| Crystal | Symmetry | Case | Method | Surface energy [J/m²] |
|---|---|---|---|---|
| ScNO3 | R-3c | (01-18) surface | ML-r²SCAN+U | 0.61 |